Estimated by a model fitted to DFT

zinc blende Si₀.₅Ge₀.₅, vacancy-bismuth pair (V(Ge)–Bi(Ge)), atomically ordered alloy
functional: estimated HSE
remark: shallow levels aren't counted
transition level below conduction band (0/-1): 0.69 eV

indium phosphide, lithium-sulfur pair (Liᵢ–S(P))
functional: ML-HSE
binding energy (positive if they attract) (S_P(+1) + Li_i(+1) → S_P–Li_i(+2)): -0.44 eV

diamond cubic Si in Fd-3m, interstitial Cl next to interstitial Li
functional: ML-estimated HSE
remark: shallow levels aren't counted
transition level above valence band (+1/0): 0.82 eV

zinc oxide, phosphorus-barium pair (P(Zn)–Ba(Zn))
functional: estimated HSE
remark: shallow levels aren't counted
transition level above valence band (+3/+1): 1.71 eV

rhombohedral LaAlO3 in R-3c, Fe on Al's site next to Na on La's site
functional: ML-predicted HSE
remark: shallow levels aren't counted
transition level above valence band (0/-1): 0.78 eV

alpha-quartz silica, selenium-boron pair (Se(O)–B(Si))
functional: ML-HSE
binding energy (positive if they attract) (B_Si(0) + Se_O(+1) → B_Si–Se_O(+1)): 3.31 eV

wurtzite GaN in P63mc, interstitial Be next to interstitial F
functional: surrogate HSE
binding energy (positive if they attract) (Fermi level at mid-gap): 1.62 eV

monoclinic hafnium oxide, lutetium-iodine pair (Lu(Hf)–I(O))
functional: estimated HSE
binding energy (positive if they attract) (I_O(+3) + Lu_Hf(-1) → I_O–Lu_Hf(+2)): 1.15 eV

monoclinic zirconia, chlorine-tantalum pair (Clᵢ–Ta(Zr))
functional: estimated HSE
binding energy (positive if they attract) (Ta_Zr(0) + Cl_i(-1) → Ta_Zr–Cl_i(-1)): 0.35 eV

zinc-blende GaSb in F-43m, Ge on Ga's site next to interstitial N
functional: ML-predicted HSE
binding energy (positive if they attract) (Ge_Ga(+1) + N_i(-1) → Ge_Ga–N_i(0)): 0.5 eV

cubic Sc2O3 in Ia-3, Al on Sc's site next to Y on Sc's site
functional: estimated HSE
remark: shallow levels aren't counted
transition level below conduction band (0/-1): 0.1 eV

alpha-alumina, zinc-niobium pair (Zn(Al)–Nb(Al))
functional: ML-estimated HSE
remark: shallow levels aren't counted
transition level above valence band (+1/0): 4.24 eV

rutile tin dioxide, fluorine-bromine pair (F(O)–Br(O))
functional: ML-HSE
binding energy (positive if they attract) (Fermi level at the valence band's top): -0.59 eV

CuAu-I ordered In₀.₅Ga₀.₅As in P4̄m2, tetragonal, vacancy-calcium pair (V(In)–Ca(In)), atomically ordered alloy
functional: ML-estimated HSE
remark: shallow levels aren't counted
transition level below conduction band (0/-1): 0.26 eV

bixbyite indium oxide, Geᵢ migration, q=+4
functional: ML-predicted HSE
migration barrier: 1.5 eV

4H-silicon carbide, germanium-aluminum pair (Ge(C)–Al(Si))
functional: estimated HSE
binding energy (positive if they attract) (Al_Si(0) + Ge_C(+1) → Al_Si–Ge_C(+1)): 0.94 eV

hafnon (hafnium silicate), nickel-zirconium pair (Niᵢ–Zr(Hf))
functional: surrogate HSE
remark: shallow levels aren't counted
transition level above valence band (+3/+2): 0.73 eV

monoclinic gallium oxide, nitrogen-aluminum pair (N(O)–Al(Ga))
functional: ML-predicted HSE
binding energy (positive if they attract) (Fermi level at mid-gap): -0.21 eV

beta-Si3N4 in P63/m, C on Si's site next to Sb on Si's site
functional: ML-HSE
remark: shallow levels aren't counted
transition level above valence band (+1/-1): 3.21 eV

h-boron nitride in P6₃/mmc, hexagonal, vacancy-calcium pair (V(B)–Ca(B))
functional: ML-estimated HSE
remark: shallow levels aren't counted
transition level above valence band (0/-1): 2.33 eV

cuprous oxide in Pn3̄m, cubic, hydrogen-gallium pair (Hᵢ–Ga(O))
functional: ML-predicted HSE
binding energy (positive if they attract) (Ga_O(-1) + H_i(0) → Ga_O–H_i(-1)): 0.26 eV

carbon in Fd3̄m, cubic, yttrium-chromium pair (Y(C)–Cr(C))
functional: ML-HSE
remark: shallow levels aren't counted
transition level above valence band (+2/+1): 0.78 eV

aluminum nitride, iron-calcium pair (Feᵢ–Ca(Al))
functional: estimated HSE
remark: shallow levels aren't counted
transition level above valence band (+1/0): 1.88 eV

germanium, chromium-chlorine pair (Crᵢ–Clᵢ)
functional: ML-predicted HSE
binding energy (positive if they attract) (Fermi level at mid-gap): 0.63 eV

gallium arsenide, tungsten-antimony pair (W(Ga)–Sb(Ga))
functional: ML-HSE
binding energy (positive if they attract) (Sb_Ga(+2) + W_Ga(-1) → Sb_Ga–W_Ga(+1)): 0.65 eV

2H-tungsten disulfide, gallium-gallium pair (Ga(W)–Ga(W))
functional: surrogate HSE
remark: shallow levels aren't counted
transition level above valence band (-1/-2): 0.57 eV

rutile germanium dioxide, yttrium-fluorine pair (Y(Ge)–F(O))
functional: estimated HSE
remark: shallow levels aren't counted
transition level below conduction band (+1/0): 3.41 eV

cubic Y2O3 in Ia-3, Ag on Y's site next to Zn on Y's site
functional: ML-HSE
binding energy (positive if they attract) (Fermi level at the conduction band's bottom): -0.84 eV

hexagonal lanthanum oxide, vacancy-assisted diffusion of substitutional sodium on lanthanum sites, q=-5
functional: ML-predicted HSE
migration barrier: 1.55 eV

2H-molybdenum disulfide, vacancy-strontium pair (V(S)–Sr(Mo))
functional: surrogate HSE
binding energy (positive if they attract) (Sr_Mo(0) + v_S(0) → Sr_Mo–v_S(0)): 1.6 eV

rock salt tantalum carbide, vacancy-assisted diffusion of substitutional sulfur on carbon sites
functional: ML-predicted r²SCAN
migration barrier: 3.57 eV

zinc-blende ZnS in F-43m, Nb on Zn's site next to Si on S's site
functional: ML-predicted HSE
remark: shallow levels aren't counted
transition level above valence band (+1/0): 1.01 eV